Estimates for ideal, clean interfaces

trigonal GeO2(10-11) on top of cubic Rb2PbCl6(110) was studied in estimated r2SCAN+rVV10, where its work per unit area to separate the interface into two free surfaces equals 0.3 J/m2.